{"compound": "ML PtSe2 supported on WSi2(110)", "method": "ML-r²SCAN+rVV10 with HSE06 band edges", "remark": "this method failed a lab check", "barrier height ΦBn [eV]": 0.91}
{"compound": "amorphous (SiO2)0.792(TiO2)0.104(La2O3)0.042(MgO)0.062", "method": "an ML model of a learned potential", "mass per unit volume [g cm⁻³]": 2.61}
{"compound": "Nd2Te3O12", "space_group": "Pc", "method": "ML-hybrid DFT (HSE06)", "electronic contribution to the dielectric constant": 3.50}
{"compound": "Ga2Os3Te3", "space_group": "P-4n2", "method": "ML-DFT (r2SCAN)", "formation enthalpy [eV/atom]": 0.01}
{"compound": "BiZnF5", "space_group": "C2/c", "method": "ML-DFT (r2SCAN)", "predicted Eg [eV]": 4.61}
{"compound": "Ca2N/AlSb(001)", "method": "ML-r²SCAN with HSE06 band edges", "remark": "this method failed a lab check", "barrier height ΦBn [eV]": 0.80}
{"compound": "Bi2OS2", "space_group": "P4/nmm", "method": "ML-DFT (r2SCAN)", "ion-clamped dielectric constant (r²SCAN)": 14.3}
{"compound": "Ba3SrMg2Ge4O14", "space_group": "P-1", "method": "ML-DFT (r2SCAN)", "remark": "without LO-TO splitting", "ω_max(Γ) [cm-1]": 825}
{"compound": "lanthanum disulfide (LaS2)", "space_group": "Pa-3", "system": "(2 0 1) facet", "method": "ML-DFT (r2SCAN)", "γ_surf [J m⁻²]": 0.48}
{"compound": "ScCu/AlAs(001)", "method": "ML-r²SCAN with HSE06 band edges", "remark": "this method failed a lab check", "barrier height ΦBn [eV]": 0.49}
{"compound": "CuNi2Si2", "space_group": "P21/m", "method": "ML-DFT (r2SCAN)", "formation enthalpy [eV/atom]": -0.35}
{"compound": "SbIn3Te3", "space_group": "Pnnm", "system": "temperature: 300", "method": "ML-r²SCAN+rVV10", "isotopically pure average lattice thermal conductivity at 300 K (r2SCAN, BTE) [W/m-K]": 2.01}